Predictions of a model fitted to DFT for possibly hypothetical materials

Compound & Space group & System & Method & Remark & VBM depth below vacuum [eV] \\
\hline
LiPrTe$_{2}$ & #44 & (1 0 1) face & ML-DFT (r2SCAN) & 4f levels left out & 5.1 \\
KSiF5 & I41cd & (100) surface & ML-DFT (r2SCAN) & - & 9.1 \\
V$_{2}$WS$_{4}$ & #2 & (0 1 2) face & ML-DFT (r2SCAN) & - & 5.1 \\
KAcS$_{2}$ & #166 & (10$\bar{1}$4) face & ML-r2SCAN+rVV10 & - & 4.8 \\